crystal	symmetry	method	bulk modulus B [GPa]
V8In3Ga9Si3Se	P-31c	ML-PBEsol	119
AgCd2GaSe4	No. 121	ML-r2SCAN	54
Hf2AgH3	No. 129	ML-r2SCAN	141
Ca2Gd2O5	No. 12	ML-r2SCAN	119